Estimated by a model fitted to DFT

{"compound": "α-quartz GeO2", "space_group": "P3121", "system": "nearest-neighbor pair of a Ta atom occupying a Ge site and Mn in place of one Ge atom", "method": "estimated HSE06", "energy released by the reaction Mn_Ge(+1) + Ta_Ge(+1) → Mn_Ge–Ta_Ge(+2) [eV]": -0.39}
{"compound": "bulk hexagonal BN", "system": "substitutional F on the N site adjacent to the O_N substitutional defect", "method": "estimated HSE06", "binding energy (positive if they attract) (Fermi level at the valence band's top) [eV]": -2.1}
{"compound": "hexagonal GaN", "system": "Sc on Ga's site next to Ta on Ga's site", "method": "estimated HSE06", "energy gain upon Sc_Ga(0) + Ta_Ga(+1) → Sc_Ga–Ta_Ga(+1) [eV]": 0.27}
{"compound": "monoclinic HfO2", "space_group": "P21/c", "system": "Sn_Hf-Co_i pair", "method": "ML-estimated HSE06", "remark": "shallow levels aren't counted", "(-1/-2) level measured from the valence band maximum [eV]": 4.57}
{"compound": "β-Ga2O3", "space_group": "C2/m", "system": "In substituting for Ga next to the Cl_i defect", "method": "surrogate HSE06", "binding energy (positive if they attract) (In_Ga(0) + Cl_i(+1) → In_Ga–Cl_i(+1)) [eV]": 0.07}
{"compound": "diamond", "system": "Cu interstitial with the N interstitial as its nearest neighbour", "method": "estimated HSE06", "binding energy evaluated at the valence band's top [eV]": 0.25}
{"compound": "rhombohedral LaAlO3", "space_group": "R-3c", "system": "P_Al-Sb_Al pair", "method": "estimated HSE06", "remark": "shallow levels aren't counted", "transition level for +2/0 relative to the VBM [eV]": 4.37}
{"compound": "HfZrO4", "space_group": "Pc", "system": "nearest-neighbour pair of the P-on-Zr substitution and the Ga-on-Hf substitution, an ordered alloy", "method": "ML-estimated HSE06", "remark": "shallow levels aren't counted", "ε(+1/0) above the valence band maximum [eV]": 0.84}
{"compound": "diamond cubic Si", "system": "V_Si-Cr_i pair", "method": "ML-predicted HSE06", "binding energy (positive if they attract) (v_Si(0) + Cr_i(+1) → v_Si–Cr_i(+1)) [eV]": 2}
{"compound": "Y2O3", "space_group": "Ia-3", "system": "P migration by the interstitial mechanism, bixbyite, charge +5", "method": "ML-r2SCAN", "activation energy for migration [eV]": 2.75}
{"compound": "α-Al2O3", "system": "nearest-neighbor pair of a missing O atom and a Nb_Al substitution", "method": "surrogate HSE06", "neutral complex dissociation energy [eV]": 1.34}
{"compound": "rutile SnO2", "space_group": "P42/mnm", "system": "Lu substituting for Sn directly beside Lu on the Sn sublattice", "method": "ML-estimated HSE06", "binding energy (positive if they attract) (Lu_Sn(-1) + Lu_Sn(-1) → Lu_Sn–Lu_Sn(-2)) [eV]": -0.36}
{"compound": "alpha-Ge", "system": "interstitial N and the B-on-Ge substitution on neighbouring sites", "method": "ML-HSE06", "fixed-charge binding energy for B_Ge(-1) + N_i(+1) → B_Ge–N_i(0) [eV]": 1.07}
{"compound": "rock-salt MgO", "system": "nearest-neighbour configuration of F on the O sublattice and substitutional Ca on the Mg site", "method": "surrogate HSE06", "remark": "shallow levels aren't counted", "transition level above valence band (+1/-1) [eV]": 6.47}
{"compound": "β-Si3N4", "system": "Na atom at an interstitial site beside C on the Si site", "method": "estimated HSE06", "remark": "shallow levels aren't counted", "location of ε(0/-1) above the valence band edge [eV]": 3.27}
{"compound": "crystalline InGaZnO4, with Ga and Zn ordered in rows", "system": "Hf substituting for In next to Ta substituting for Zn", "method": "ML-HSE06", "binding energy (Fermi level at the valence band's top) [eV]": -0.55}
{"compound": "WS2", "system": "+1 state of diffusing Mo interstitials, bulk 2H", "method": "surrogate HSE06", "energy barrier for diffusion (excluding formation) [eV]": 1.44}
{"compound": "wurtzite AlN", "system": "nearest-neighbour pair of the O-on-N substitution and the Zr-on-Al substitution", "method": "surrogate HSE06", "energy released by the reaction O_N(-1) + Zr_Al(-1) → O_N–Zr_Al(-2) [eV]": 1.5}
{"compound": "4H-SiC", "space_group": "P63mc", "system": "nearest-neighbor pair of an extra, interstitial Mn atom and B substituting for C", "method": "ML-predicted HSE06", "remark": "shallow levels aren't counted", "transition level above valence band (+2/+1) [eV]": 0.91}
{"compound": "zinc-blende InP", "system": "single Cu atom replacing In directly beside one N atom in place of a host P atom", "method": "ML-HSE06", "binding energy associated with Cu_In(-1) + N_P(0) → Cu_In–N_P(-1) [eV]": 0.06}
{"compound": "monoclinic ZrO2", "system": "Cu on Zr's site next to In on Zr's site", "method": "estimated HSE06", "pair binding energy for a Fermi level at mid-gap [eV]": -0.1}
{"compound": "α-quartz SiO2", "space_group": "P3221", "system": "Li_i defect and P on the Si sublattice on neighbouring sites", "method": "ML-predicted HSE06", "reaction energy gain for P_Si(-1) + Li_i(-1) → P_Si–Li_i(-2) [eV]": 0.44}
{"compound": "bixbyite In2O3", "system": "complex of sulfur in place of one oxygen atom and sulfur on the oxygen site", "method": "surrogate HSE06", "remark": "shallow levels aren't counted", "+4/+2 ionization level above the VBM [eV]": 0.92}
{"compound": "SiGe, ordered as zinc blende (the real alloy is random)", "system": "substitutional F on the Si site adjacent to Sn on the Si sublattice", "method": "estimated HSE06", "remark": "shallow levels aren't counted", "transition level above valence band (+1/0) [eV]": 0.68}